Estimates, from a fitted model

For each compound: ML-estimated bulk modulus [GPa]; ML-estimated total thermal conductivity [W/m·K]; ML-estimated average atomic volume [Å^3]
MgH 43.4 71 12.07
CaCl2O6 24.6 2.21 14.90
Ni4Sb2Se9 66 6.0 19.91
Fe85Ge15 144 19.9 11.99
Ce0.38Eu0.62O1.925 176 6.2 13.39
LiCa2 16.0 81 36.8
Ho3Rb2Ca2Sb5O18 97 1.66 14.61
VPrS4 (I41/amd) 55 1.88 23.0
Be3Al1.97Cr0.03Si6O18 176 9.7 11.79
Ta0.1Mn2Bi0.9O5 141 1.97 11.54
SrCu2MoO5 61 1.18 14.03
TiSr2SiO6 180 6.3 11.03
Sr0.12Sc0.099Mn2.43Al1.881Fe0.47Si3O12 177 4.11 9.91
BiS 40.1 0.94 26.7
CrSH2O5 (C2/c) 46.1 3.27 10.09
Eu3S4As2F4 45.8 1.45 19.71
FNi4Pt2 201 32.3 12.23
Ga36Sc2Si9C 74 12.6 18.26
Li2NiF4 (R-3) 64 3.50 10.12
TeP2 27.2 5.6 24.8
SrNaF3 55 2.86 14.97
Ru2Zn10Ho 114 16.8 15.40
SrPr2Ge2 53 3.52 29.0
LaZn2Bi2 52 2.00 27.7